Estimates, from a fitted model

# ML-estimated thermal conductivity [W/(m K)]
TlLu(WO₄)₂ = 2.08
Sr2MnAs2 = 2.14
copper cobalt tin sulfide CuCo₀.₁₇Sn₁.₈₃S₄ = 1.31
Rb2Cr3Si3Te9Se2 = 0.71
GaSiSe3 = 2.20
erbium lutetium titanium oxide Er₁.₉Lu₀.₁Ti₂O₇ = 1.87
sodium lead rubidium sulfide Na₃PbRbS₄ = 0.76
NiCrSb = 15.1
Ag-Cd compound Ag₀.₈₇Cd₀.₁₃ = 258
Nd₆DySn₆BrO₂₂ = 2.33
LiBS2 = 9.0
Zn₀.₉₄Fe₀.₀₆SiN₂Yb₀.₀₂O₀.₀₃ = 12.7
sodium aluminum sulfide NaAlS₂ = 3.18
MgGeP2 = 21.5
Fe₂XeF₈ = 1.74
lithium yttrium ytterbium fluoride LiY₀.₄₄Yb₀.₅₆F₄ = 2.89
GaAs₀.₇₈Bi₀.₂₂ (F4̄3m, No. 216) = 7.2
aluminum copper vanadium oxide AlCuVO₅ (P2₁/c, No. 14) = 3.06
Ge₀.₉₇Si₀.₀₃O₂ = 16.5
cadmium niobium selenide CdNbSe₃ = 1.12
SrSbPbS₃F = 0.72
thallium tungsten oxide Tl₆WO₁₂ (R3̄, No. 148) = 1.73
N₂Ru (Fddd, No. 70) = 68
SnS₁.₈₃Se₀.₁₇ = 2.79
rubidium ytterbium telluride RbYbTe₂ = 1.21
rubidium potassium bismuth chloride Rb₂KBiCl₆ = 0.51
ZnBiSO = 1.44
RuS1.85Te0.1 = 12.8
cerium molybdenum oxide Ce₂MoO₆ = 2.83
Sb₁.₁₈₃₄Ge₀.₀₃₆₆Bi₀.₇₅S₃.₀₄ = 0.75
samarium magnesium phosphide SmMg₃P₃ = 3.56
indium gallium phosphide In₀.₂Ga₀.₈P = 20.0